KRb2LiO2 (Pnnm) by ML-r2SCAN+rVV10 shifted to the HSE06 gap → E_onset (direct absorption, α = 1/μm) 3.48 eV
CsDyZnAg2GeS6 (I-4) by ML-r2SCAN shifted to the HSE06 gap → E_onset (direct absorption, α = 1/μm) 3.14 eV
V3Bi17Rh2O36 (Fddd) by ML-r2SCAN shifted to the HSE06 gap → E_onset (direct absorption, α = 1/μm) 2.70 eV
C22H28I4N4O2TeS2 (P-1) by ML-r2SCAN+rVV10 shifted to the HSE06 gap → E_onset (direct absorption, α = 1/μm) 2.55 eV
Ca2SiVO6 (C2/m) by ML-r2SCAN+U shifted to the HSE06 gap → E_onset (direct absorption, α = 1/μm) 3.16 eV
NaTa3O8 (Ibam) by ML-r2SCAN shifted to the HSE06 gap → E_onset (direct absorption, α = 1/μm) 4.74 eV
SrNiCo3O8 (R-3m) by ML-r2SCAN+U shifted to the HSE06 gap → E_onset (direct absorption, α = 1/μm) 1.78 eV
Ba6TaSi2NF6 (C2/m) by ML-r2SCAN+rVV10 shifted to the HSE06 gap → E_onset (direct absorption, α = 1/μm) 0.95 eV